Task: estimate the ML-r2SCAN result for AlV₄As₃O₁₉ (P2₁/m, no. 11).
Answer: largest phonon DOS gap 46 1/cm

Q: What does ML-r2SCAN give for Y₂RuRhGe₂ (Pmc2₁, no. 26)?
A: The interband ε_2 at 0.5 eV is 38.5.

Q: What does ML-r2SCAN give for PtAgCu₃ (C2/c, no. 15)?
A: The 450 nm reflectance is 56.0 %.

Task: estimate the ML-r2SCAN result for SrSc₂LaPt (P4/mmm, no. 123).
Answer: E_coh 4.35 eV/atom

Q: What does ML-r2SCAN shifted to the HSE06 gap give for K₃IF₈ (I4/mmm, no. 139)?
A: The 589 nm birefringence is 0.0059.

Q: What does ML-r2SCAN+rVV10 with HSE06 band edges give for half-Heusler YPtSb(110) covered by cubic Si(110)?
A: The band offset CBM(Si) − CBM(YPtSb) is -0.18 eV.

Q: What does ML-r2SCAN+U give for AgScMnWO₆ (P2₁, no. 4)?
A: The E(VB) − E(VB−1) in the spin channel of the valence-band maximum is 0.000 eV.

Task: estimate the ML-r2SCAN shifted to the HSE06 gap result for K3LiZr3Te8 (R-3m).
Answer: ideal solar cell efficiency for a 0.5 μm thick absorber with direct absorption only 18.9 %

Q: What does ML-r2SCAN+rVV10 give for trigonal Pd₃P₂S₈(0001) on hexagonal Na₃P(10-11)?
A: The interface dipole is 2.26 eV.

Q: What does ML-r2SCAN+rVV10 give for AuSb₄S₃ (Pmmn, no. 59)?
A: The interband ε_2 at 0.5 eV is 22.8.

Task: estimate the ML-r2SCAN shifted to the HSE06 gap result for Zr3TiO8 (P-43m).
Answer: refractive index n (λ = 589 nm) 2.24

Q: What does ML-r2SCAN give for PbBe4TiO7 (P63mc)?
A: The vibrational contribution to the free energy at 600 K is 10 meV per atom.

Q: What does ML-r2SCAN+SOC give for LiAlSnS₄ (Imma, no. 74)?
A: The r2SCAN+SOC band gap is 1.54 eV.

Q: What does ML-r2SCAN give for Cu6MnAu (P4/mmm)?
A: The elastic constant C66 is 68.1 GPa.

Q: What does ML-r2SCAN give for HfGeS₄ (C2/m, no. 12)?
A: The vibrational energy at 0 K is 40.1 meV per atom.

Task: estimate the ML-r2SCAN result for Nb₂TaPt₉ (P4/mmm, no. 123).
Answer: 650 nm reflectance 54.9 %